| crystal | theory | remark | result |
|---|---|---|---|
| SiC2N4(100)/BaMg2Sb2(0001) heterojunction | ML-r²SCAN+rVV10 with HSE06 band edges | - | VBM of SiC2N4 relative to BaMg2Sb2 -2.64 eV |
| cubic zinc sulfide (100)/magnesium germanium phosphide (110) heterojunction | ML-r²SCAN+rVV10 with HSE06 band edges | - | VBM of ZnS relative to MgGeP2 -0.61 eV |
| Cu2SiS3(010)/scandium fluoride (110) heterojunction | ML-r²SCAN+rVV10 with HSE06 band edges | - | VBM of Cu2SiS3 relative to ScF3 5.75 eV |
| Fd-3m Ge(100) on I4/mmm Ca4Sb2O(001), fit 2 | ML-r²SCAN+rVV10 with HSE06 band edges | - | VBM of Ge relative to Ca4Sb2O 0.69 eV |
| molybdenum diselenide (0001)/CaGeN2(001) heterojunction | ML-r²SCAN+rVV10 with HSE06 band edges | - | VBM of MoSe2 relative to CaGeN2 0.25 eV |
| R-3m KSmS2(10-14) on C2/m MnPS3(001) | ML-r²SCAN+rVV10 with HSE06 band edges | 4f levels left out | VBM of KSmS2 relative to MnPS3 1.41 eV |
| I-42d CuInSe2(110) on I4/mmm Sr4As2O(001) | ML-r²SCAN+rVV10 with HSE06 band edges | - | VBM of CuInSe2 relative to Sr4As2O -0.24 eV |
| copper tungsten sulfide (001)/Ba3As2O8(0001) heterojunction | ML-r²SCAN+rVV10 with HSE06 band edges | - | VBM of Cu2WS4 relative to Ba3As2O8 -0.33 eV |
| MgSe2(100)/cubic cadmium sulfide (100) heterojunction | ML-r²SCAN+rVV10 with HSE06 band edges | - | VBM of MgSe2 relative to CdS 0.61 eV |
| P-4m2 InGaP2(001) [zincblende (100)] on F-43m GaP(110) | ML-r²SCAN+rVV10 with HSE06 band edges | - | VBM of InGaP2 relative to GaP 0.06 eV |
| Cmce Ba5Sb4(100) on P-4m2 InGaP2(100) [zincblende (110)] | ML-r²SCAN+rVV10 with HSE06 band edges | - | VBM of Ba5Sb4 relative to InGaP2 0.42 eV |
| Fm-3m PbTe(100) on Fm-3m NaCl(100), fit 2 | ML-r²SCAN+rVV10 with HSE06 band edges | - | VBM of PbTe relative to NaCl 3.20 eV |
| dicalcium silicate (100)/strontium pyroniobate (010) heterojunction | ML-r²SCAN+rVV10 with HSE06 band edges | - | VBM of Ca2SiO4 relative to Sr2Nb2O7 0.87 eV |
| tin monosulfide (100)/indium phosphide (111)A heterojunction, coincidence cell 2 | ML-r²SCAN+rVV10 with HSE06 band edges | - | VBM of SnS relative to InP 0.04 eV |
| SrMg2As2(0001)/Ba2BiSbO6(11-20) heterojunction | ML-r²SCAN+rVV10 with HSE06 band edges | - | VBM of SrMg2As2 relative to Ba2BiSbO6 1.34 eV |
| magnesium cyanamide (01-12)/OsAl2(001) heterojunction | ML-r²SCAN+rVV10 with HSE06 band edges | - | VBM of MgCN2 relative to OsAl2 -3.04 eV |
| lanthanum oxyselenide (01-11)/dicalcium germanide (001) heterojunction, coincidence cell 2 | ML-r²SCAN+rVV10 with HSE06 band edges | - | VBM of La2O2Se relative to Ca2Ge -2.61 eV |
| copper aluminum ditelluride (110)/cubic germanium telluride (100) heterojunction | ML-r²SCAN+rVV10 with HSE06 band edges | - | VBM of CuAlTe2 relative to GeTe -0.55 eV |
| silver chloride (100)/rhombohedral alumina(11-23) heterojunction | ML-r²SCAN+rVV10 with HSE06 band edges | - | VBM of AgCl relative to Al2O3 1.31 eV |
| potassium lanthanum sulfide (0001)/lead selenide (111) heterojunction | ML-r²SCAN+rVV10 with HSE06 band edges | - | VBM of KLaS2 relative to PbSe -1.73 eV |
| potassium hexafluorosilicate (111)/tin tungstate (010) heterojunction | ML-r²SCAN+rVV10 with HSE06 band edges | - | VBM of K2SiF6 relative to SnWO4 -4.87 eV |
| R-3m Bi2Se3(0001) on R-3m NaHoS2(0001) | ML-r²SCAN+rVV10 with HSE06 band edges | 4f levels left out | VBM of Bi2Se3 relative to NaHoS2 -0.97 eV |
| Sr2ZnN2(001)/antimony trisulfide (101) heterojunction | ML-r²SCAN+rVV10 with HSE06 band edges | - | VBM of Sr2ZnN2 relative to Sb2S3 1.20 eV |
| thorium(IV) nitride (0001)/RbLuO2(0001) heterojunction | ML-r²SCAN+rVV10 with HSE06 band edges | - | VBM of Th3N4 relative to RbLuO2 -1.41 eV |